# Estimates from a network trained on simulations for materials that may not exist (not first-principles results)

compound	symmetry	case	functional	remark	ionization energy [eV]
(121) BeIn2O4 surface	Pnma	-	ML-r2SCAN+U	-	6.57
(100) In6Cu2Te9Mo4O42 surface	Pnma	-	ML-r2SCAN+rVV10	-	6.05
SrCuInS3	P21/m	(10-1) surface	ML-r2SCAN+rVV10	-	3.94
(001) RbNp(SO4)2 surface	P21/c	-	ML-r²SCAN	-	4.18
(0001) Co3Sc2I12 surface	P622	-	ML-r²SCAN	-	6.18
(10-10) Be3AlN3 surface	P63/mmc	-	ML-r²SCAN	-	4.99
NaSrC8O8	P4/mcc	(110) surface	ML-r²SCAN	-	5.46
(201) K4MgPu3O12 surface	P42/nmc	-	ML-r2SCAN+U	-	4.71
(010) Ga2Zr2O7 surface	Cmcm	-	ML-r2SCAN+U+rVV10	-	7.76
(312) AgCd2BS4 surface	I-42m	-	ML-r²SCAN	-	5.91
(010) NaHTeOF4 surface	P1	-	ML-r2SCAN+rVV10	-	7.82
CaAgSF	Pcca	(001) surface	ML-r2SCAN+rVV10	-	5.57
(010) Nd2ThSiO4N2 surface	Cmc21	-	ML-r²SCAN	4f levels left out	4.85
Mg2HgCdS4	I-42m	(001) surface	ML-r²SCAN	-	6.35
(010) ZnBeSiO4 surface	Pc	-	ML-r²SCAN	-	7.33
KTaO2(SO4)·H2O	P21/c	(30-2) surface	ML-r²SCAN	-	7.02
(01-11) CaCO3 surface	P321	-	ML-r2SCAN+U	-	6.19
(001) SrCaSc2O5 surface	P4/mmm	-	ML-r²SCAN	-	4.07
Be3WMo2N6	P63cm	(11-20) surface	ML-r²SCAN	-	4.23
(010) NiMo2O7 surface	Pc	-	ML-r2SCAN+U	-	8.26
(111) InB7Te4O16 surface	P21/c	-	ML-r²SCAN	-	5.66
(0001) BaSb2O(NdO3)2 surface	P63/m	-	ML-r2SCAN+rVV10	4f levels left out	4.73
(011) BaSiO3 surface	P-1	-	ML-r²SCAN	-	5.08
(001) InMn5O8 surface	I-4m2	-	ML-r²SCAN	-	4.62
(100) Ba2NaV29O43 surface	Pmn21	-	ML-r2SCAN+rVV10	-	3.38
(001) Cs2AgVS4 surface	Fddd	-	ML-r2SCAN+rVV10	-	4.41
(010) PbTiO4 surface	Cmmm	-	ML-r2SCAN+rVV10	-	7.57
BaNdAlO4	I4mm	(110) surface	ML-r2SCAN+rVV10	4f levels left out	5.32
Ba2Ti(O2)3	C2/c	(201) surface	ML-r²SCAN	-	4.85
MgSi3O4	P-62c	(10-10) surface	ML-r²SCAN	-	4.74
(10-1) YbBiO4 surface	P2/c	-	ML-r²SCAN	-	6.72
KTlF3	Fm-3m	(111) surface	ML-r2SCAN+rVV10	-	5.81